Machine-learning estimates, not calculations

Crystal  Space group  Case  Functional  Remark  Result
LiTaO3  R3c  Se migration by the vacancy mechanism, rhombohedral, on O's site, paired with a vacancy of O, charge +2  surrogate r2SCAN  -  migration barrier 2.3 eV
wurtzite GaN  P6₃mc, no. 186  complex formed by La incorporated on the Ga sublattice and P incorporated on the N sublattice (La_Ga–P_N)  ML-HSE06  shallow levels aren't counted  trap level Et − Ev (4+/2+) 0.21 eV